# ML estimates for known or invented materials

Ge₀.₄₃Ta₀.₃₁Se₀.₂₆ glass; ML-r2SCAN+rVV10 (remark: a learned potential made the glass); density 8.59 g/cm³
Si₀.₅₂Hf₀.₃₇P₀.₁₁O₂.₀₆ glass; ML-r2SCAN+rVV10 (remark: a learned potential made the glass); density 4.49 g/cm³
Si₀.₄₆Te₀.₄₂In₀.₁₂ glass; ML-r2SCAN+rVV10 (remark: a learned potential made the glass); density 4.44 g/cm³
aluminum zirconium hafnium oxynitride glass (Al₀.₆₃Zr₀.₂₂Hf₀.₁₅O₁.₂₂₅N₀.₃₀₆); ML-r2SCAN+rVV10 (remark: a learned potential made the glass); density 4.95 g/cm³
amorphous Zr71Ta17Ge12 oxide; ML-r2SCAN+rVV10 (remark: a learned potential made the glass); density 5.88 g/cm³
amorphous Nb56Te44; ML-r2SCAN+rVV10 (remark: a learned potential made the glass); density 6.83 g/cm³
BiAlOx glass (Bi:Al = 82:18); ML-r2SCAN+rVV10 (remark: a learned potential made the glass); density 7.77 g/cm³
Co₀.₆₄Cr₀.₁₅Ga₀.₁₄Hf₀.₀₇ glass; ML-r²SCAN (remark: a learned potential made the glass); density 9.11 g/cm³
Fe₀.₆₉W₀.₂₄P₀.₀₇ glass; ML-r²SCAN (remark: a learned potential made the glass); density 11.05 g/cm³
Ti₀.₅₁Nb₀.₃₂Al₀.₁₇O₂.₀₈ glass; ML-r2SCAN+rVV10 (remark: a learned potential made the glass); density 4.07 g/cm³
Se₀.₅₇Ge₀.₂₉S₀.₁₄ glass; ML-r2SCAN+rVV10 (remark: a learned potential made the glass); density 3.82 g/cm³
amorphous Ge39S38Te23; ML-r2SCAN+rVV10 (remark: a learned potential made the glass); density 4.06 g/cm³
hafnium aluminum titanium oxide glass (Al/(Hf+Al+Ti) = 0.23, Ti/(Hf+Al+Ti) = 0.05); ML-r2SCAN+rVV10 (remark: a learned potential made the glass); density 8.13 g/cm³
Al₀.₄₄Ge₀.₄₃Hf₀.₁₃O₁.₇₈ glass; ML-r2SCAN+rVV10 (remark: a learned potential made the glass); density 4.65 g/cm³
amorphous Si44Al38Ca18 oxide; ML-r2SCAN+rVV10 (remark: a learned potential made the glass); density 2.66 g/cm³
Ge₀.₄Sb₀.₂₁Te₀.₂Se₀.₁₉ glass; ML-r2SCAN+rVV10 (remark: a learned potential made the glass); density 5.40 g/cm³